Predictions of a model fitted to DFT for known or invented materials:

Bi_Se in ScInSe2 [R3m] (under the most favorable growth conditions for the defect) was studied in ML-r2SCAN+rVV10 with HSE06 band edges (remark: further charges may be stable), where its ΔHf (EF = E_VBM + Eg/2) equals 0.7 eV.
the crystalline Ta3PtN4/Al2O3 interface was studied in ML-r2SCAN (remark: a learned potential made the glass; this method failed a lab check), where its EWF equals 5.0 eV.
ScPt on 3C-SiC(110) was studied in ML-r2SCAN with HSE06 band edges (remark: this method failed a lab check), where its n-type Schottky barrier equals 0.7 eV.
BaCaIn3Bi3 [Pnma] was studied in ML-r2SCAN+rVV10, where its plasma frequency equals 2.1 eV.